Surrogate-model predictions for possibly hypothetical materials (not simulated directly):

Calculations on Zn in the Al matrix (T = 650 K) with ML-r2SCAN yield a free energy of grain boundary segregation of -0.16 eV.
With ML-r2SCAN, we obtain for amorphous B45Ni31Mg19Si5 oxynitride with 15% N (remark: a learned potential made the glass) a static relative permittivity of 7.45.
Calculations on NaBaAs (F-43m) with ML-r2SCAN yield a B0 of 29.6 GPa.
With ML-r²SCAN on a learned potential's paths, we obtain for Sr migration by the vacancy mechanism in SrHfGe3O9 (P-6c2) (charge: 2, path: the easiest) a diffusion energy barrier of 1.79 eV.
With ML-r²SCAN+rVV10, we obtain for Ca3Sc6Sn8Se19 (Cm) an estimated energy band gap of 0.54 eV.
With ML-r2SCAN, we obtain for the (011) surface of NbVGa2Mo2O14 (P-1) (from the bulk band edges) an ionization potential (IP) of 8.80 eV.
With ML-HSE06, we obtain for Rb4Gd2MgHfO8 (Cmcm) an estimated energy band gap of 4.73 eV.
Calculations on Fm-3m Na2S(110) on Cmcm Sr2Ta2O7(010) with ML-r²SCAN+rVV10 with HSE06 band edges yield an Ev(film) - Ev(substrate) of 2.05 eV.
Calculations on K2LaRbTe4 (P2/m) with ML-r²SCAN+rVV10 yield an effective mass (holes) of 1.22 m0.
With ML-r2SCAN, we obtain for amorphous SiO2/HfO2 with an oxide layer of 75% P and 25% Li (remark: a learned potential made the glass; this method failed a lab check; the HfO2 is largely crystalline) a shift in threshold voltage of -0.706 V.
With ML-r2SCAN, we obtain for Ru in the Ir matrix (T = 600 K) a free energy of grain boundary segregation of -0.07 eV.
Calculations on SrMnGe2O6 (C2/c) with ML-r2SCAN yield an elastic shear modulus of 48.3 GPa.
With ML-r²SCAN+rVV10, we obtain for amorphous molybdenum-silicon-nitrogen-oxygen (13 at.% Mo, 14 at.% Si, 19 at.% N and 54 at.% O, 2.382 g/cc) (remark: a learned potential made the glass) an elastic modulus of 110 GPa.
Calculations on an In0.375Ga0.625As0.875Sb0.125/In0.3125Al0.375Ga0.3125As heterostructure, strained to In0.375Ga0.625As (110) with ML-HSE06 + spin-orbit coupling (remark: this method failed a lab check) yield an Ev(first layer) - Ev(second layer) of 0.39 eV.
Calculations on GeSb (I4mm) with ML-r2SCAN yield a plasma frequency ωp of 8.04 eV.
With ML-r²SCAN with HSE06 band edges, we obtain for an YSi contact to AlGaN2 (0001) (remark: this method failed a lab check) an electron Schottky barrier of 0.84 eV.
With ML-r2SCAN, we obtain for Ag3Ga (Pm-3m) an intrinsic resistivity at 300 K of 6.7 μΩ·cm.
With ML-r2SCAN, we obtain for W on InP(001) an interfacial energy per unit area (γ_int) of 1.33 J/m^2.
Calculations on a K2O (111) (Fm-3m)/Fe2O3 (0001) (R-3c) junction with ML-r²SCAN+rVV10 with HSE06 band edges yield an Ev(film) - Ev(substrate) of 0.42 eV.
With ML-HSE06, we obtain for N vacancy in C10H6N2Si4 (P-1) (remark: further charges may be stable) a (+1/0) CTL above the VBM of 1.07 eV.
Calculations on Mg2Si (111) (Fm-3m) on SnO2 (100) (P42/mnm), fit 3 with ML-r²SCAN+rVV10 (remark: this method failed a lab check) yield a work of separation (WoS) of 1.40 J/m^2.
Calculations on Ba0.5Ca0.5SnO3/PbZrO3 on SrTiO3(001) with an ML model of a dielectric-dependent hybrid + spin-orbit coupling (remark: this method failed a lab check) yield an Ec(second layer) - Ec(first layer) of 0.44 eV.
Calculations on the (010) surface of BeZnSn2As4 (Pc) with an ML model of the study of adsorption in HSE06+D4 (starting from r²SCAN's structures) yield a HSE06-D4 Ead of H of -0.21 eV.
Calculations on a-Si25.2Al14.7Y2.1O23.2N34.8 with ML-r²SCAN+rVV10 (remark: a learned potential made the glass) yield a formation energy per atom of -1.91 eV/atom.